{"formula": "CuFeCrTe4", "sg": "P4122, no. 91", "xc": "ML-DFT-r2SCAN", "plasma frequency [eV]": 1.7}
{"formula": "Ca2AgZn3 (010)", "sg": "Cm, no. 8", "xc": "ML-r2SCAN+rVV10", "work function [eV]": 3.5}
{"formula": "a-GeSiSe (atomic ratio Ge:Si:Se = 8:22:70)", "xc": "ML-DFT-HSE06", "remark": "a learned potential made the glass", "estimated gap without tail states [eV]": 2.7}
{"formula": "BiGa7Se20", "sg": "Cm, no. 8", "xc": "ML-DFT-HSE06", "estimated band gap [eV]": 1.8}
{"formula": "Zn8Se7S", "sg": "F-43m", "case": "Li on Zn's site", "xc": "an ML model of the study of a defect (r2SCAN, against HSE06's band edges, with one trapped carrier's self-interaction removed)", "remark": "further charges may be stable", "defect's formation energy in mid-gap, under the growth that favours it [eV]": -0.1}
{"formula": "RbLa5Mg4W4O24", "sg": "Cm, no. 8", "xc": "ML-DFT-HSE06", "estimated band gap [eV]": 4.4}
{"formula": "CaPa2CO4", "sg": "R-3m", "xc": "ML-DFT-HSE06", "estimated band gap [eV]": 1.9}
{"formula": "ZnAl2O4(001)–Cu3Au(111) interface", "xc": "ML-r2SCAN+rVV10", "remark": "this method failed a lab check", "work of separation [J/m²]": 0.8}